Surrogate-model predictions

monoclinic Pd7Se2(100)/β-TeO3(01-12); ML-estimated r²SCAN+rVV10 (remark: this method failed a lab check: work of separation); separation work 2.27 J/m^2
I41md NbP(103) on P63mc ZnS(0001)A; ML-estimated r²SCAN+rVV10 (remark: this method failed a lab check: work of separation); separation work 0.98 J/m^2
Pbcn Mo2C(010) on R-3m KErS2(10-14); ML-estimated r²SCAN+rVV10 (remark: this method failed a lab check: work of separation); separation work 1.48 J/m^2
P6/mmm HfB2(10-11) on P63/mmc Ru(10-11); ML-estimated r²SCAN+rVV10; separation work 4.89 J/m^2
Li(110) coating on baddeleyite-type ZrO2(−111); ML-estimated r²SCAN+rVV10 (remark: this method failed a lab check: a work of adhesion's change between two substrates); ideal work of separation (W_sep) 1.26 J/m^2
hexagonal Hf3Al3C5(0001)/rhombohedral Pt3Te4(0001); ML-estimated r²SCAN+rVV10; separation work 1.47 J/m^2
α-Pt2Si(100)/MoSi2-type TaNi2(112); ML-estimated r²SCAN+rVV10; separation work 3.9 J/m^2
hexagonal Mo2GaC(10-10)/tetragonal CuAu(101); ML-estimated r²SCAN+rVV10; separation work 1.94 J/m^2